Estimated by a model fitted to DFT

crystal	symmetry	system	method	result
TiN	Fm-3m	Mn_N bound to a nearest-neighbour N vacancy, rock-salt	ML-estimated r2SCAN	activation energy for migration 4.24 eV
bulk hexagonal BN	-	I in interstitial configuration with charge -1	ML-estimated HSE06	rate-limiting migration barrier 0.32 eV
quartz-type GeO2	-	interstitially diffusing W, q = +3	ML-predicted r2SCAN	rate-limiting migration barrier 1.53 eV
ZrO2	-	Zr-site Fe with an adjacent Zr vacancy in the -5 charge state, tetragonal	ML-estimated r2SCAN	rate-limiting migration barrier 2.71 eV
HfO2	P21/c	Se substituting O and migrating via a O vacancy in the +2 charge state, monoclinic	estimated r2SCAN	hopping barrier for long-range diffusion 2.75 eV
zinc-blende ZnTe	-	interstitially diffusing P with charge +1	estimated HSE06	migration enthalpy 0.67 eV
orthorhombic YF3	-	interstitial Pt atoms with charge +2	ML-predicted r2SCAN	long-range migration barrier 2.02 eV
θ-Al2O3	-	Te substituting O and migrating via a O vacancy [0]	estimated r2SCAN	hopping barrier for long-range diffusion 4.35 eV
garnet Y3Al5O12	-	diffusing Cr interstitials, q = 0	surrogate r2SCAN	diffusion barrier 0.67 eV
BeO	-	vacancy-mediated Nb_Be (V_Be partner) in charge state -2, wurtzite	ML-predicted HSE06	kinetic barrier to long-range diffusion 2.48 eV
GaSb	F-43m	Y migration by the interstitial mechanism, zinc-blende, charge +1	ML-HSE06	hopping barrier for long-range diffusion 1.33 eV
Ag	Fm-3m	Pd migration by the vacancy mechanism, fcc, on Ag's site, paired with a vacancy of Ag	ML-estimated r2SCAN	diffusion barrier 0.74 eV
SiC	-	C-site Ru with an adjacent C vacancy in the +2 charge state, 3C	surrogate r2SCAN	diffusion barrier 6.03 eV
germanium	-	Mn_Ge–V_Ge complex [-1]	surrogate r2SCAN	rate-limiting migration barrier 1.06 eV
rhombohedral LaAlO3	-	interstitial S atoms with charge 0	estimated r2SCAN	activation energy for migration 1.21 eV
LiTaO3	-	interstitial Lu atom carrying total charge +3, rhombohedral	ML-predicted HSE06	migration barrier 3.09 eV
Si	Fd-3m	Al_i with charge -1, diamond-cubic	surrogate HSE06	migration barrier 1.08 eV
zinc-blende ZnSe	-	interstitially diffusing In, q = +1	estimated HSE06	rate-limiting migration barrier 0.96 eV
Mo	Im-3m	vacancy-mediated In_Mo (V_Mo partner), bcc	surrogate r2SCAN	migration barrier 1.7 eV
AlAs	F-43m	+2 state of Ru_i, zinc-blende	surrogate r2SCAN	long-range migration barrier 1.49 eV
Sc2O3	Ia-3	interstitial Cd atoms, q = 0, bixbyite	estimated r2SCAN	long-range migration barrier 0.87 eV
NiSi2	Fm-3m	H_Ni–V_Ni complex, fluorite-type	ML-estimated r2SCAN	kinetic barrier to long-range diffusion 1.97 eV
CdTe	-	C in interstitial configuration in the -2 charge state, zinc-blende	surrogate HSE06	migration energy 1 eV
La2O3	-	Si atom at an interstitial site [+2], hexagonal	surrogate r2SCAN	migration barrier 1.7 eV
wurtzite GaN	-	mobile interstitial Zn with charge 0	ML-predicted HSE06	long-range migration barrier 0.75 eV
GaAs	F-43m	migration of interstitial Hf, zinc-blende, charge 0	ML-estimated r2SCAN	migration energy 1.66 eV